At the ML-r²SCAN+rVV10 level, ordered MnTe0.75S0.25 (Pmn21, orthorhombic) shows a F_vib(1000 K) of -460 meV per atom.
At the ML-r2SCAN level, LaZn3N3 (P63/mmc) shows a F_vib(1000 K) of -296 meV per atom.